Properties predicted by machine learning:

We ran ML-r2SCAN+rVV10 on a hexagonal vanadium diboride (10$\bar{1}$2)/tetragonal molybdenum dioxide (100) stack (remark: this method failed a lab check) and found that its work of separation is 2.82 J/m². We ran ML-HSE06 hybrid DFT on TlCsCl$_2$ (R$\bar{3}$m, No. 166) and found that its estimated band gap is 4.50 eV. We ran ML-r2SCAN meta-GGA on PtNiHfMg (F$\bar{4}$3m, No. 216) and found that its plasma frequency is 4.95 eV. We ran ML-r2SCAN+rVV10 on a-(P$_2$O$_5$)$_{0.361}$(SiO$_2$)$_{0.639}$ (remark: a learned potential made the glass) and found that its Young's modulus is 57 GPa. When a Th-for-O substitution (Th$_{\mathrm{O}}$) in HfO$_2$ (Pbca, No. 61) is calculated with ML-HSE06 hybrid DFT (remark: further charges may be stable), the transition level above valence band (+1/0) is 4.25 eV. When CrInHgS$_4$ (Imma, No. 74) is calculated with ML-r2SCAN meta-GGA, the bulk modulus is 79 GPa. We ran ML-r2SCAN with HSE06 band edges on Mg2La on CdSe(0001) (remark: this method failed a lab check) and found that its electron barrier is -0.58 eV. We ran ML-HSE06 hybrid DFT on a Ti-for-Y substitution (Ti$_{\mathrm{Y}}$) in CuYTeS (P2$_1$/c, No. 14) (remark: further charges may be stable) and found that its transition level above valence band (+1/0) is 0.14 eV.